amorphous Ta44Al32La24 oxide | ML-r2SCAN (remark: a learned potential made the glass) | formation energy -3.2 eV/atom
Al15.9Y11.4Si10.6O62.1 glass | ML-r2SCAN (remark: a learned potential made the glass) | formation energy -3.3 eV/atom
gallium-silicon-tellurium-selenium glass (7 at.% Ga, 18 at.% Si, 35 at.% Te and 40 at.% Se) | ML-r2SCAN+D3 (remark: a learned potential made the glass) | formation energy -0.2 eV/atom
amorphous La55As45 oxide | ML-r2SCAN (remark: a learned potential made the glass) | formation energy -2.9 eV/atom
silicon-selenium glass (8 at.% Si and 92 at.% Se) | ML-r2SCAN+D3 (remark: a learned potential made the glass) | formation energy 0.0 eV/atom
gallium-antimony-tellurium-selenium glass (12 at.% Ga, 8 at.% Sb, 27 at.% Te and 53 at.% Se) | ML-r2SCAN+D3 (remark: a learned potential made the glass) | formation energy -0.2 eV/atom
Si23.6Sr7.2Sc7.2O55.1N6.8 glass | ML-r2SCAN (remark: a learned potential made the glass) | formation energy -2.9 eV/atom
amorphous Al49La37Si14 oxide | ML-r2SCAN (remark: a learned potential made the glass) | formation energy -3.3 eV/atom
amorphous As91Sr9 oxynitride with 12% N | ML-r2SCAN (remark: a learned potential made the glass) | formation energy -1.7 eV/atom
Si31.1Sr4.2O60.7N3.9 glass | ML-r2SCAN (remark: a learned potential made the glass) | formation energy -2.8 eV/atom
amorphous Si59Ta24Sc17 oxide | ML-r2SCAN (remark: a learned potential made the glass) | formation energy -3.0 eV/atom
amorphous Si71Sc17Re12 oxide | ML-r2SCAN (remark: a learned potential made the glass) | formation energy -2.9 eV/atom
Y20.7Si18.4O46.9N14 glass | ML-r2SCAN (remark: a learned potential made the glass) | formation energy -2.9 eV/atom
silicon-arsenic-selenium-sulfur glass (14 at.% Si, 36 at.% As, 23 at.% Se and 27 at.% S) | ML-r2SCAN+D3 (remark: a learned potential made the glass) | formation energy -0.2 eV/atom
amorphous Si74Y14Sc12 oxide | ML-r2SCAN (remark: a learned potential made the glass) | formation energy -3.1 eV/atom
Ti15.5Al12Si7.8O64.7 glass | ML-r2SCAN (remark: a learned potential made the glass) | formation energy -3.0 eV/atom
Si32.3Sr7.1O38.8N21.8 glass | ML-r2SCAN (remark: a learned potential made the glass) | formation energy -2.3 eV/atom
amorphous Al42Ti33Si25 oxide | ML-r2SCAN (remark: a learned potential made the glass) | formation energy -3.0 eV/atom
Si25.1Mg12.4O62.5 glass | ML-r2SCAN (remark: a learned potential made the glass) | formation energy -2.9 eV/atom
germanium-arsenic-antimony-sulfur glass (7 at.% Ge, 72 at.% As, 13 at.% Sb and 8 at.% S) | ML-r2SCAN+D3 (remark: a learned potential made the glass) | formation energy 0.0 eV/atom
silicon-arsenic-selenium glass (22 at.% Si, 25 at.% As and 53 at.% Se) | ML-r2SCAN+D3 (remark: a learned potential made the glass) | formation energy -0.2 eV/atom
Si25.4Mg9.4Ta1.4O63.8 glass | ML-r2SCAN (remark: a learned potential made the glass) | formation energy -2.9 eV/atom
amorphous As48Sc27Ta25 oxide | ML-r2SCAN (remark: a learned potential made the glass) | formation energy -2.6 eV/atom
germanium-silicon-sulfur glass (8 at.% Ge, 22 at.% Si and 70 at.% S) | ML-r2SCAN+D3 (remark: a learned potential made the glass) | formation energy -0.5 eV/atom
Si19.2Ta8.8Y4.6O67.4 glass | ML-r2SCAN (remark: a learned potential made the glass) | formation energy -3.0 eV/atom
Si20.9Ta10.6La3.9O45.2N19.4 glass | ML-r2SCAN (remark: a learned potential made the glass) | formation energy -2.4 eV/atom
germanium-arsenic-antimony-tellurium-sulfur glass (18 at.% Ge, 36 at.% As, 8 at.% Sb, 16 at.% Te and 22 at.% S) | ML-r2SCAN+D3 (remark: a learned potential made the glass) | formation energy 0.0 eV/atom
Sc17.1Al15.9Si5.8O61.2 glass | ML-r2SCAN (remark: a learned potential made the glass) | formation energy -3.3 eV/atom
amorphous Al52Si38Mg10 oxide | ML-r2SCAN (remark: a learned potential made the glass) | formation energy -3.0 eV/atom
La16.3Si11.8Ta8.9O48.5N14.5 glass | ML-r2SCAN (remark: a learned potential made the glass) | formation energy -2.8 eV/atom
germanium-arsenic-selenium-sulfur glass (42 at.% Ge, 34 at.% As, 4 at.% Se and 20 at.% S) | ML-r2SCAN+D3 (remark: a learned potential made the glass) | formation energy 0.0 eV/atom
phosphorus-tellurium-sulfur glass (16 at.% P, 15 at.% Te and 69 at.% S) | ML-r2SCAN+D3 (remark: a learned potential made the glass) | formation energy -0.1 eV/atom